According to ML-r2SCAN, Mg4Al6O12S (I-43m, cubic) has an elastic modulus c44 of 58.3 GPa.
According to ML-r2SCAN, Tl3PO4 (Pmn21, orthorhombic) has an elastic modulus c44 of 10.0 GPa.
At the ML-r2SCAN level, Hf3MnGa2C2 (P3m1, trigonal) shows an elastic modulus c44 of 110.4 GPa.
According to ML-r2SCAN, Ti6BP2 (P-62m) has an elastic modulus c44 of 133.9 GPa.
According to ML-r2SCAN, Sc7Bi30C22 (P63cm, hexagonal) has an elastic modulus c44 of 8.5 GPa.
According to ML-r2SCAN, Ti2V (Pmmn, orthorhombic) has an elastic modulus c44 of 42.0 GPa.
At the ML-r2SCAN level, TaRhIrPt (Pmmm, orthorhombic) shows an elastic modulus c44 of 197.2 GPa.
At the ML-r²SCAN+rVV10 level, MnGaSe (P3m1, trigonal) shows an elastic modulus c44 of 14.8 GPa.
According to ML-r2SCAN, Ni2FeSb (Fm-3m, cubic) has an elastic modulus c44 of 63.9 GPa.
According to ML-r2SCAN, La3Si8Ni3Rh8 (I-43m) has an elastic modulus c44 of 74.5 GPa.
According to ML-r2SCAN, NaCaSnCl3F2 (Cm, monoclinic) has an elastic modulus c44 of 11.5 GPa.
At the ML-r2SCAN level, Ga2PtSi2 (C2/m, monoclinic) shows an elastic modulus c44 of 46.7 GPa.
According to ML-r²SCAN+rVV10, Ba3V2S8 (R-3m, rhombohedral) has an elastic modulus c44 of 18.8 GPa.
At the ML-r²SCAN+rVV10 level, Sr5OS4 (I4, tetragonal) shows an elastic modulus c44 of 28.0 GPa.
At the ML-r²SCAN+rVV10 level, Zr2S3 (C2/m, monoclinic) shows an elastic modulus c44 of 59.8 GPa.
According to ML-r2SCAN, TaMnPt4 (F-43m, cubic) has an elastic modulus c44 of 109.6 GPa.
According to ML-r2SCAN, CaPtCuAs (F-43m, cubic) has an elastic modulus c44 of 24.0 GPa.
According to ML-r2SCAN, Au2RuO5 (Pmmm, orthorhombic) has an elastic modulus c44 of 16.0 GPa.
According to ML-r2SCAN, Sc2Zn2IrIn6 (P-3, trigonal) has an elastic modulus c44 of 36.6 GPa.
According to ML-r2SCAN, Zr3Ru3Be8 (P3m1, trigonal) has an elastic modulus c44 of 83.3 GPa.
At the ML-r2SCAN level, Y2Co3Ga4 (Fmmm, orthorhombic) shows an elastic modulus c44 of 52.2 GPa.
At the ML-r2SCAN level, HfMnCo2Ir2Ga2 (P-4m2, tetragonal) shows an elastic modulus c44 of 121.6 GPa.
According to ML-r²SCAN+rVV10 and r²SCAN, Zr2SeTe3 (P3m1, trigonal) has an elastic modulus c44 of 11.2 GPa.
At the ML-r2SCAN level, CaNi5InP2 (P4/mmm, tetragonal) shows an elastic modulus c44 of 76.6 GPa.
According to ML-r2SCAN, La2Ir4PdGe3 (P-4m2, tetragonal) has an elastic modulus c44 of 54.0 GPa.
According to ML-r2SCAN, TaCuIn (P4/nmm, tetragonal) has an elastic modulus c44 of 60.1 GPa.
At the ML-r2SCAN level, ScNi2 (Fd-3m) shows an elastic modulus c44 of 85.1 GPa.
At the ML-r²SCAN+rVV10 level, C10I14CoN4O8 (P-1, triclinic) shows an elastic modulus c44 of 8.2 GPa.
At the ML-r²SCAN+rVV10 level, Y4SbN2P (P31m, trigonal) shows an elastic modulus c44 of 65.5 GPa.
At the ML-r2SCAN level, LiRuO2 (Pnnm, orthorhombic) shows an elastic modulus c44 of 108.4 GPa.
At the ML-r2SCAN level, La4Y3Sc3Cu2Rh2 (C2/m) shows an elastic modulus c44 of 20.4 GPa.
At the ML-r2SCAN level, Ta2NbSbO10 (Pc, monoclinic) shows an elastic modulus c44 of 86.1 GPa.